| Formula | Method | Remark | Estimated electronic band gap taking tail states into account [eV] |
|---|---|---|---|
| amorphous La59Si41 oxynitride with 29% N | ML-DFT (r2SCAN) | a learned potential made the glass | 3.11 |
| amorphous Si26.4Mg11.8O56.2N5.6 | ML-hybrid DFT (HSE06) | a learned potential made the glass | 4.81 |
| amorphous Si25Al5.1Ti4.1O65.8 | ML-DFT (r2SCAN) | a learned potential made the glass | 3.33 |
| amorphous Y15.8La15Si7.7O61.5 | ML-hybrid DFT (HSE06) | a learned potential made the glass | 5.20 |